Surrogate-model predictions

Be substituting for Si in the first coordination shell of substitutional Ta on the Si site in β-Si3N4 in P63/m was studied in ML-estimated HSE06, where its binding energy with the Fermi level at the valence band's top equals 0.55 eV.

Within ML-predicted HSE06, the nearest-neighbour pair of an interstitial K atom and a single P atom replacing Ga in monoclinic Ga2O3 (remark: shallow levels aren't counted) is found to have a ε(+3/+1) referenced to the valence band edge of 3.22 eV.

Within surrogate HSE06, a sulfur atom occupying a carbon site paired with zinc in place of one carbon atom in C in Fd-3m is found to have a binding energy for S_C(+1) + Zn_C(-2) → S_C–Zn_C(-1) of 3.3 eV.

Within ML-r2SCAN, substitutional As on the O sublattice diffusing with a O vacancy, q = +1 in Al2O3 in C2/m (θ-phase) is found to have a migration energy of 3.01 eV.

The Ga_i defect with a single W atom replacing Ga as its nearest neighbour in wurtzite GaN in P63mc was studied in ML-estimated HSE06, where its binding energy (attraction positive) for W_Ga(0) + Ga_i(+1) → W_Ga–Ga_i(+1) equals 1.78 eV.

Fe replacing a Hf atom next to S in place of one O atom in m-HfO2 was studied in estimated HSE06 (remark: shallow levels aren't counted), where its thermodynamic +3/+2 level above the valence band equals 1.7 eV.

The Cl-on-O substitution as a nearest neighbour of the Be_i defect in c-In2O3 was studied in estimated HSE06 (remark: shallow levels aren't counted), where its transition level for +3/+1 relative to the VBM equals 2.52 eV.

One C atom in place of a host O atom paired with a single Ca atom replacing Hf at nearest-neighbour distance in HfZrO4 in Pc (an ordered alloy) was studied in ML-estimated HSE06, where its binding energy (attraction positive) for C_O(+6) + Ca_Hf(-2) → C_O–Ca_Hf(+4) equals 2.83 eV.

A nearest-neighbor pair of the Si vacancy and In substituting for Si in 4H-SiC was studied in estimated HSE06, where its binding energy of the 0 complex equals 0.83 eV.

Zn on the Ga site beside a B atom occupying a Ga site in InGaZnO4 in P2/m (an ordered alloy) was studied in ML-estimated HSE06, where its binding energy of the 0 complex equals 0.38 eV.

A complex of beryllium at a silicon site and platinum replacing a silicon atom in diamond cubic Si in Fd-3m was studied in estimated HSE06 (remark: shallow levels aren't counted), where its ε(0/-1) referenced to the valence band edge equals 0.75 eV.

Within ML-HSE06, Al on La's site next to Nb on La's site in hexagonal La2O3 is found to have a binding energy (positive if they attract) (Al_La(-1) + Nb_La(-1) → Al_La–Nb_La(-2)) of 0.31 eV.

S occupying one As site next to a single Al vacancy in zinc-blende AlAs was studied in surrogate HSE06 (remark: shallow levels aren't counted), where its location of ε(0/-1) above the valence band edge equals 0.73 eV.

Within ML-predicted HSE06, Be on B's site next to K on B's site in cubic BAs in F-43m is found to have a reaction energy gain for Be_B(-1) + K_B(-2) → Be_B–K_B(-3) of -0.75 eV.

P on N's site next to Zr on Al's site in wurtzite AlN was studied in ML-HSE06, where its binding energy for P_N(+2) + Zr_Al(+1) → P_N–Zr_Al(+3) equals -0.73 eV.

Scandium migration by the vacancy mechanism in TiN in Fm-3m (rock-salt, on Ti's site, paired with a vacancy of Ti) was studied in ML-r2SCAN, where its diffusion barrier equals 3.98 eV.

Migration of interstitial N in BeO in P63mc (wurtzite, charge 0) was studied in ML-estimated HSE06, where its long-range migration barrier equals 1.88 eV.

Within estimated HSE06, one Be atom in an interstitial position next to As on the Si sublattice in α-quartz SiO2 is found to have a complex binding energy, As_Si(+1) + Be_i(+2) → As_Si–Be_i(+3) of -2.18 eV.

Within estimated r2SCAN, Al on interstitial sites in charge state +1 in monoclinic ZrO2 is found to have an activation energy for migration of 2.44 eV.

Within ML-r2SCAN, Cl migration by the interstitial mechanism in Y2O3 in Ia-3 (bixbyite, charge -1) is found to have a hopping barrier for long-range diffusion of 1.58 eV.

Within ML-estimated HSE06, the Be_W-O_i complex in bulk 2H-WS2 (remark: shallow levels aren't counted) is found to have a E_C − ε(-2/-3) of 0.25 eV.

S on O's site next to Sn on Ti's site in tetragonal SrTiO3 in I4/mcm was studied in estimated HSE06, where its stabilization energy of the pair in S_O(0) + Sn_Ti(0) → S_O–Sn_Ti(0) equals -0.08 eV.

Arsenic migration by the interstitial mechanism in GaP in F-43m (zinc-blende, charge -1) was studied in ML-estimated r2SCAN, where its kinetic barrier to long-range diffusion equals 0.82 eV.

Within ML-HSE06, the first-neighbour pair formed by one C atom in place of a host Ga atom and substitutional Se on the As site in zinc-blende GaAs is found to have an association energy for C_Ga(-1) + Se_As(+1) → C_Ga–Se_As(0) of 1.03 eV.